Estimates, from a fitted model

For each compound: ML-estimated band gap [eV]; ML-estimated average atomic volume [Å³]
HfSTe 0.69 26
NiO0.97F0.03 3.86 9.2
Cs$_{6}$MnZn$_{9}$Te$_{13}$ 2.09 34
Ho$_{4}$N$_{2}$O$_{3}$ 2.85 14.7
CsCo$_{2}$IF$_{2}$ (P2$_{1}$/m, No. 11) 2.12 24
K2PdI0.6Br3.4 (P4/mmm) 1.61 35
Rb3Tb2PrTe6 (C2/m) 2.09 38
SrTeS3 2.02 26
KYbZnS$_{3}$ 2.47 24
Al$_{0.1}$Ga$_{1.9}$O$_{3}$ 5.06 10.4
AgBiBr$_{4}$ 2.42 31
Al$_{0.28}$SbGa$_{0.72}$ 1.00 29
Rb$_{0.7}$Na$_{0.3}$Au$_{3}$Se$_{2}$ 1.55 27
ordered Mg$_{0.25}$Cd$_{0.75}$Te 1.92 33
ZrScAgS4 1.63 22
Sb$_{13}$S$_{17}$Br$_{3}$ 1.67 25
SmTlTe$_{2}$O$_{6}$ 3.20 17.2
Zn$_{0.45}$Cd$_{0.55}$S 2.84 23
Pb$_{0.99}$Ba$_{0.01}$SnO$_{3}$ 2.96 13.8
Al$_{0.79}$In$_{0.21}$P 2.41 21
ordered Cs$_{0.5}$K$_{1.5}$Te (C2/m, No. 12) 2.90 47
Ba$_{2}$As$_{1.22}$Sb$_{0.78}$S$_{5}$ 1.91 28
CsTa3Si2O12 4.36 14.1
Zn$_{4}$As$_{3}$ 0.95 20
Cd$_{2}$Si$_{2}$As$_{3}$P$_{0.9}$B$_{0.1}$ 1.74 23
Ba$_{2}$ZnO$_{2}$H$_{2}$ 3.42 16.8
Ba$_{3}$Co$_{2}$F$_{2}$O$_{5}$ 1.52 15.7
BiOBr0.01I0.99 1.78 24
K3NdAs2O8 (Cc) 5.11 16.0
Cd$_{0.2}$Pb$_{0.8}$O$_{2}$ 1.84 13.5
Cu$_{2.0691}$Ag$_{0.0209}$Zn$_{1.06}$Ge$_{0.95}$Se$_{4}$ 1.35 22
Sr2Ti0.6As0.4O3F2 3.51 14.3